Approximate values from a learned model for possibly hypothetical materials (not simulated directly):

When amorphous Ti86Si14 oxide is calculated with ML-r2SCAN (remark: a learned potential made the glass), the total dielectric constant (electronic + ionic) is 23.8.

We ran ML-r2SCAN on Hf-Y-O glass (cation ratio Hf:Y = 76:24) (remark: a learned potential made the glass) and found that its total dielectric constant (electronic + ionic) is 19.3.

When calcium silicon titanium yttrium oxide glass (Ca0.41Si0.26Ti0.21Y0.12O1.53) is calculated with ML-r2SCAN (remark: a learned potential made the glass), the total dielectric constant (electronic + ionic) is 13.0.

When amorphous P37Ge25Se22Si16 is calculated with ML-r2SCAN (remark: a learned potential made the glass), the total dielectric constant (electronic + ionic) is 13.9.

When Si-B-Mg-Al-O glass (cation ratio Si:B:Mg:Al = 84:5:6:5) is calculated with ML-r2SCAN (remark: a learned potential made the glass), the total dielectric constant (electronic + ionic) is 4.17.

When As-Se-Hf-Ga glass (28 at.% Se, 19 at.% Hf and 13 at.% Ga, balance As) is calculated with ML-r2SCAN (remark: a learned potential made the glass), the total dielectric constant (electronic + ionic) is 17.4.

We ran ML-r2SCAN on Si21.2Al20.4O29.2N29.2 glass (remark: a learned potential made the glass) and found that its total dielectric constant (electronic + ionic) is 8.3.

We ran ML-r2SCAN on amorphous Hf72Sc28 oxide (remark: a learned potential made the glass) and found that its total dielectric constant (electronic + ionic) is 19.7.

We ran ML-r2SCAN on titanium lanthanum bismuth lead oxide glass (Ti0.63La0.25Bi0.06Pb0.06O1.785) (remark: a learned potential made the glass) and found that its total dielectric constant (electronic + ionic) is 28.2.

We ran ML-r2SCAN on amorphous Si75Ti25 oxynitride with 28% N (remark: a learned potential made the glass) and found that its total dielectric constant (electronic + ionic) is 7.9.

When silicon boron calcium oxide glass (Si0.41B0.39Ca0.2O1.605) is calculated with ML-r2SCAN (remark: a learned potential made the glass), the total dielectric constant (electronic + ionic) is 5.66.

We ran ML-r2SCAN on S-Se-As glass (35 at.% Se and 27 at.% As, balance S) (remark: a learned potential made the glass) and found that its total dielectric constant (electronic + ionic) is 8.6.

When amorphous Ga20Ge15Se65 is calculated with ML-r2SCAN (remark: a learned potential made the glass), the total dielectric constant (electronic + ionic) is 10.2.

When titanium zinc tantalum hafnium oxide glass (Ti0.55Zn0.23Ta0.13Hf0.09O1.835) is calculated with ML-r2SCAN (remark: a learned potential made the glass), the total dielectric constant (electronic + ionic) is 24.6.

We ran ML-r2SCAN on aluminum hafnium lanthanum oxide glass (Al0.41Hf0.4La0.19O1.7) (remark: a learned potential made the glass) and found that its total dielectric constant (electronic + ionic) is 16.2.

When amorphous Co53Ti47 oxide is calculated with ML-r2SCAN (remark: a learned potential made the glass), the total dielectric constant (electronic + ionic) is 21.7.

We ran ML-r2SCAN on amorphous Ta58Sc30Al12 oxide (remark: a learned potential made the glass) and found that its total dielectric constant (electronic + ionic) is 17.7.

We ran ML-r2SCAN on amorphous Mn70B30 oxynitride with 14% N (remark: a learned potential made the glass) and found that its total dielectric constant (electronic + ionic) is 10.5.

We ran ML-r2SCAN on Te-Ge-In glass (21 at.% Ge and 2 at.% In, balance Te) (remark: a learned potential made the glass) and found that its total dielectric constant (electronic + ionic) is 29.0.

When niobium titanium oxide glass (Nb0.74Ti0.26O2.37) is calculated with ML-r2SCAN (remark: a learned potential made the glass), the total dielectric constant (electronic + ionic) is 26.2.

When amorphous Zr62P29La9 oxide is calculated with ML-r2SCAN (remark: a learned potential made the glass), the total dielectric constant (electronic + ionic) is 15.9.

We ran ML-r2SCAN on B-Sr-O glass (cation ratio B:Sr = 91:9) (remark: a learned potential made the glass) and found that its total dielectric constant (electronic + ionic) is 4.76.

We ran ML-r2SCAN on amorphous Si4Te39Se57 (remark: a learned potential made the glass) and found that its total dielectric constant (electronic + ionic) is 19.1.

When amorphous Zr39Ti36Si25 oxide is calculated with ML-r2SCAN (remark: a learned potential made the glass), the total dielectric constant (electronic + ionic) is 17.1.

We ran ML-r2SCAN on Ag-Ge-Ga-Si glass (34 at.% Ge, 21 at.% Ga and 8 at.% Si, balance Ag) (remark: a learned potential made the glass) and found that its total dielectric constant (electronic + ionic) is 23.8.

We ran ML-r2SCAN on tin boron gallium oxide glass (Sn0.42B0.36Ga0.22O1.71) (remark: a learned potential made the glass) and found that its total dielectric constant (electronic + ionic) is 10.3.

When titanium germanium tantalum silicon oxide glass (Ti0.33Ge0.26Ta0.26Si0.15O2.13) is calculated with ML-r2SCAN (remark: a learned potential made the glass), the total dielectric constant (electronic + ionic) is 12.4.

We ran ML-r2SCAN on silicon lutetium oxide glass (Si0.63Lu0.37O1.815) (remark: a learned potential made the glass) and found that its total dielectric constant (electronic + ionic) is 7.43.

When amorphous Ti43In21Sn19Ga17 oxide is calculated with ML-r2SCAN (remark: a learned potential made the glass), the total dielectric constant (electronic + ionic) is 18.9.

When amorphous Hf29Nb23N20H28 at 2.310 g/cm³ is calculated with ML-r2SCAN (remark: a learned potential made the glass), the total dielectric constant (electronic + ionic) is 17.1.

When silicon sodium aluminum potassium oxide glass (Si0.48Na0.24Al0.18K0.1O1.4) is calculated with ML-r2SCAN (remark: a learned potential made the glass), the total dielectric constant (electronic + ionic) is 5.81.

We ran ML-r2SCAN on Zr27.4La9.6O50.4N12.6 glass (remark: a learned potential made the glass) and found that its total dielectric constant (electronic + ionic) is 26.3.